Estimated by a model fitted to DFT

Calculations on RuIn3 (101) (P42/mnm) on C (110) (Fd-3m) with ML-predicted r2SCAN+rVV10 yield a separation work of 2.85 J/m^2.
With ML-predicted r2SCAN+rVV10, we obtain for ZnSnAs2 (110) (I-42d) on SnF4 (001) (I4/mmm) a separation work of 0.34 J/m^2.